Surrogate-model predictions

formula, method, work of separation [J/m²]
hexagonal AlB2(0001)/orthorhombic Ir2Si(001), ML-r²SCAN+rVV10, 4.59